Approximate values from a learned model.

| compound | theory | remark | effective work function (EWF) [eV] |
|---|---|---|---|
| Sb₃Mn deposited on SiO₂ | ML-r²SCAN | a learned potential made the glass; this method failed a lab check | 4.38 |